ML-DFT-HSE06 gives Ag₂CoV₂O₄F₆·2H₂O in P2₁/c an estimated electronic band gap of 3.0 eV.

ML-DFT-HSE06 gives K3Cs5Br8 in R-3m an estimated electronic band gap of 5.6 eV.

ML-DFT-HSE06 predicts that Ca₆B₃N₂ in Ibca has an estimated electronic band gap of 0.0 eV.

ML-DFT-HSE06 predicts that BiGaS₃ in P2₁/m has an estimated electronic band gap of 1.9 eV.

ML-DFT-HSE06 gives Pt₇RuF₃₂ in I-43m an estimated electronic band gap of 2.3 eV.

ML-DFT-HSE06 predicts that SrLaSe₂F in P4/nmm has an estimated electronic band gap of 1.0 eV.

ML-DFT-HSE06 gives Ir₂Al in P-3m1 an estimated electronic band gap of 0.0 eV.

ML-DFT-HSE06 predicts that KGa3Te8Cl12 in R32 has an estimated electronic band gap of 2.1 eV.

ML-DFT-HSE06 predicts that NbVSe₁₀ in P321 has an estimated electronic band gap of 1.2 eV.

ML-DFT-HSE06 predicts that K₃Eu₃U₄I₃O₁₅ in P222 has an estimated electronic band gap of 1.0 eV.

ML-DFT-HSE06 predicts that Ba₃Sc₂TlGeSe₆ in Pmn2₁ has an estimated electronic band gap of 0.1 eV.

ML-DFT-HSE06 gives K3TlBi2S6 in P-3m1 an estimated electronic band gap of 1.7 eV.

ML-DFT-HSE06 gives V₃W₃Cr₂ in Immm an estimated electronic band gap of 0.0 eV.

ML-DFT-HSE06 gives RbMgSb in P4/nmm an estimated electronic band gap of 1.7 eV.

ML-DFT-HSE06 gives RbAs(ClO3)2 in I-42d an estimated electronic band gap of 5.5 eV.

ML-DFT-HSE06 predicts that Fr2NpBr6 in Fm-3m has an estimated electronic band gap of 3.2 eV.

ML-GW (G0W0@r²SCAN) gives CdGa₂₀P₂₀S in P3 an estimated electronic band gap of 2.4 eV.

ML-DFT-HSE06 predicts that U2TiS5 in Pnma has an estimated electronic band gap of 0.5 eV.

ML-DD-r²SCANH with spin-orbit coupling predicts that ordered Mg₀.₅Hg₀.₅Te in R3m has an estimated electronic band gap of 1.0 eV.

ML-DD-RSH-CAM predicts that TlGaTeO₆ in P-31c has an estimated electronic band gap of 3.2 eV.

ML-DFT-HSE06 predicts that O5C6 in R-3c has an estimated electronic band gap of 3.2 eV.

ML-DFT-HSE06 gives TiCu₁₄O₉ in Pmm2 an estimated electronic band gap of 1.8 eV.

ML-DFT-HSE06 predicts that KNaCeCl6 in R-3 has an estimated electronic band gap of 3.3 eV.

ML-DFT-HSE06 gives Hf₃AgN in Cmcm an estimated electronic band gap of 0.0 eV.